magnesium zirconium trioxide (MgZrO$_3$) (space group C2/c, #15) | ML-r²SCAN | low-frequency dielectric constant: 14.2
Nb$_2$Te (space group Pnma, #62), (001) face | ML-r²SCAN | E$_{surf}$: 0.55 J/m2
hexagonal Pt2Si3(10-10) on cubic thallium hexachloroplatinate (100), coincidence cell 3 | ML-r2SCAN+rVV10 (remark: this method failed a lab check) | W$_{sep}$: 0.45 J/m2
amorphous As67B19Zr14 oxide | ML-r²SCAN (remark: a learned potential made the glass) | ε$_s$: 8.5